crystal  space group  system  theory  remark  result
Ti5Ge2Bi  I4/mcm  -  ML-r2SCAN  -  estimated bandgap energy 0.00 eV
amorphous Ga9Ge12Te79 (at.%)  -  -  ML-HSE06  a learned potential made the glass  estimated Eg excluding tail states 1.24 eV
B2CaNi7Sr2(02-21)  R-3m  -  ML-BEEF-vdW, on RPBE's structures  -  Cl adsorption energy (BEEF-vdW) -2.57 eV
BaGa4Te7  Pmn21  -  ML-r2SCAN+rVV10  -  electron effective mass m* 0.46 m_0
Cd0.375Mg0.625S0.0625Te0.9375/HgxMg1−xTe (x = 0.5625) heterojunction, (110) orientation, at the in-plane lattice constant of CdTe  -  -  ML-HSE06 + SOC  this method failed a lab check  CBO (Hg0.5625Mg0.4375Te relative to Cd0.375Mg0.625S0.0625Te0.9375) -0.73 eV
β-Al0.75In0.5Ga0.75O3/β-Al0.25In0.5Ga1.25O3 on β-Al0.75In0.25GaO3(001)  -  -  an ML model of a dielectric-dependent hybrid + SOC  this method failed a lab check  VBO (β-Al0.75In0.5Ga0.75O3 relative to β-Al0.25In0.5Ga1.25O3) -0.10 eV
La6O12U(21-31)  R-3  from the bulk band edges  ML-r2SCAN  -  ionization energy 5.63 eV
BiRbSe2  P63/mmc  -  ML-r2SCAN+rVV10  -  E_f -0.90 eV atom⁻¹
AlHf/ZrO2 gate stack  -  -  ML-r2SCAN  a learned potential made the glass  unrelaxed interfacial separation energy per unit area 3.16 J/m²
LaCeIrCu2  Cmcm  -  ML-PBEsol  -  modulus of rigidity (G) 21.4 GPa
Cs3NiF7  P4/mbm  -  ML-r2SCAN+U  -  modulus of rigidity (G) 10.6 GPa
AuCa2Sn(112)  P4/mmm  -  ML-RPBE  -  RPBE adsorption energy of OH -1.54 eV
Pr2O3 (dipraseodymium trioxide)  Ia-3  O vacancy migration, ion charge: -2, path: the easiest  ML-HSE06 on a learned potential's paths  -  activation energy for migration 0.83 eV
BaIn5Pd5Sr  Fmm2  -  ML-r2SCAN+rVV10  -  modulus of rigidity (G) 24.9 GPa
Y4Nb2VB6  Cm  -  ML-r2SCAN  without LO-TO splitting  highest phonon wavenumber at q = 0 (without LO–TO splitting) 720 cm^-1
Ag2BeP4Si(110)  Pmn21  from the bulk band edges  ML-r2SCAN  -  ionization energy 4.90 eV
Al0.6875Ga0.3125P0.875Sb0.125/ZnS1−xSex (x = 0.75) heterojunction, (001) orientation, at the in-plane lattice constant of AlP  -  -  ML-HSE06 + SOC  this method failed a lab check  CBO (ZnS0.25Se0.75 relative to Al0.6875Ga0.3125P0.875Sb0.125) 0.20 eV
AsCaNa(101)  P4/nmm  -  ML-r2SCAN+rVV10  -  ionization energy 3.02 eV
Ag4Mg2NiS6Si2Te4  P-1  -  ML-r2SCAN  -  ε∞ (r2SCAN) 9.8
ZrMg9Rh3  C2/m  Mg migration by the interstitial mechanism, path: the easiest  ML-r2SCAN on a learned potential's paths  -  activation energy for migration 0.24 eV
Ba9Bi2F2Hf6O23  I4/mmm  -  ML-r2SCAN  -  compression modulus 129 GPa
Ag2BaGeSe4  I222  Cl-for-Se substitution (ClSe)  ML-HSE06  further charges may be stable  transition level ε(0/-1) measured from the VBM 0.27 eV
LaScNpO6  P-31c  (0001) surface  ML-r2SCAN  -  surface energy per unit area 0.96 J/m²
Ag7O24V8(011)  P1  -  ML-r2SCAN  -  surface energy per unit area 0.42 J/m²